Estimates, from a fitted model

For each compound: ML-estimated longitudinal velocity [km/s]; ML-estimated volume per atom [Å³/atom]; ML-estimated characteristic Debye temperature [kelvins]
Ba0.96Sr0.04CrFeAs2 = 4.1 21.4 260
Gd2Br4Se = 3.0 29.1 170
Fe3Ge3Rh4Se15 = 3.8 20.5 240
gallium cobalt phosphide (GaCoP) = 6.1 13.56 430
Pnma CoTeO = 4.7 15.06 310
F2 = 2.5 15.15 160
magnesium palladium phosphide (Mg2Pd3P) = 5.1 15.26 290
Ni(SiP)3 = 7.6 16.63 560
Sn2.6Ge0.4N4 = 6.8 12.41 520
potassium zinc copper sulfide (KZnCuS2) = 4.2 20.6 280
potassium sodium fluoride (K0.92Na0.08F) = 4.6 18.75 330
copper cadmium chromium sulfide (CuCdCrS3) = 4.9 18.49 260
K3Sb2Al = 3.1 36.5 170
C2/c Ge0.48Si7.52S8.1 = 5.0 22.6 330
Tb1.02O0.01Te0.99 = 3.5 28.6 180
K-Co-Sn compound K2CoSn = 3.1 33.6 160